According to ML-r2SCAN with HSE06 band edges, a zinc dopant on a gallium site in Ga2S3 (Imm2, #44) (remark: further charges may be stable) has a (0/−) level relative to the valence band maximum of 0.7 eV.

According to ML-r2SCAN+U, Np2O2Cl5 (Cmmm) has a formation energy of -2.4 eV per atom.

At the ML model of a learned potential level, amorphous silicon magnesium oxynitride (Mg/(Si+Mg) = 0.04, N/(N+O) = 0.38) shows a mass density (ρ) of 2.6 g/cc.

According to ML-r²SCAN, amorphous SiO2/HfO2 with an oxide layer of 75% P and 25% B (remark: a learned potential made the glass; this method failed a lab check; the HfO2 is largely crystalline) has a threshold-voltage change (ΔVTH) of -0.43 V.